Estimated by a model fitted to DFT

| crystal | system | functional | remark | result |
|---|---|---|---|---|
| polar orthorhombic HfO2 | K substituting for Hf as a nearest neighbour of W at a site normally held by Hf | ML-estimated HSE06 | shallow levels aren't counted | E(-1/-2) − E_VBM 3.67 eV |
| rutile SnO2 | 1NN complex of C at an interstitial site with a vacant O site | ML-HSE06 | shallow levels aren't counted | +2/+1 level, VBM-referenced 2.45 eV |
| fluorite CeO2 | nearest-neighbour pair of Zn substituting for Ce and the La_Ce substitutional defect | ML-HSE06 | shallow levels aren't counted | thermodynamic 0/-1 level above the valence band 0.77 eV |
| β-Si3N4 | La_Si substitution paired with a vacancy on the Si site | ML-estimated HSE06 | shallow levels aren't counted | transition level above valence band (0/-1) 1.47 eV |